Surrogate-model predictions

* Ir(111) (Fm-3m)/Co2B(101) (I4/mcm) stack: ML-estimated r²SCAN+rVV10 ideal work of separation (W_sep) 5.3 J/m2
* CrB(010) (Cmcm)/PdGe(101) (Pnma) stack: ML-estimated r²SCAN+rVV10 ideal work of separation (W_sep) 3.5 J/m2
* R-3m RbSmSe2(10-14) on R-3m RbErS2(10-11): ML-estimated r²SCAN+rVV10 ideal work of separation (W_sep) 0.5 J/m2
* Ti(0001)–N-ended Ti3AlN(001) interface: ML-estimated r²SCAN+rVV10 (remark: this method has passed no lab check, and failed one on pairs that react) separation work 3.8 J/m2